{"compound": "Al6 Cs2 K1 Na3 Se12", "space_group": "P-1", "method": "ML-r²SCAN+rVV10", "static dielectric constant ε_0": 8.8}
{"compound": "Ge2 O14 Pt1 Sr8", "space_group": "C2", "method": "ML-DFT-r2SCAN", "static dielectric constant ε_0": 15.7}
{"compound": "F6 Sb1 Sr1 Ta1 Zn1", "space_group": "P4/nmm", "method": "ML-DFT-r2SCAN", "static dielectric constant ε_0": 13.9}
{"compound": "mercury(II) sulfide", "space_group": "R-3", "method": "ML-r²SCAN and r²SCAN+rVV10", "static dielectric constant ε_0": 15.4}
{"compound": "Nb3 O24 V6 Y1", "space_group": "I41/acd", "method": "ML-DFT-r2SCAN", "static dielectric constant ε_0": 23.5}
{"compound": "lanthanum orthoborate", "space_group": "P3m1", "method": "ML-DFT-HSE06", "static dielectric constant ε_0": 16.5}
{"compound": "As6 B2 Cd2 Li26 Se9", "space_group": "R-3m", "method": "ML-r²SCANh", "static dielectric constant ε_0": 11.3}
{"compound": "Sn3Te2I2", "space_group": "C2/m", "method": "ML-r²SCAN and r²SCAN+rVV10", "static dielectric constant ε_0": 67}
{"compound": "Lu3CuO5 (lutetium copper oxide)", "space_group": "P21/m", "method": "ML-r²SCAN+U, with HSE06's ε∞", "static dielectric constant ε_0": 12.4}
{"compound": "AlGa7Mo4O24 (aluminum gallium molybdenum oxide)", "space_group": "P21/c", "method": "ML-r²SCANh", "static dielectric constant ε_0": 11.4}
{"compound": "ScHf2SbO8", "space_group": "Immm", "method": "ML-PBE0", "static dielectric constant ε_0": 18.7}
{"compound": "BaSr2Ca2Ge2N6", "space_group": "C2/m", "method": "ML-r²SCAN and HSE06", "static dielectric constant ε_0": 21.5}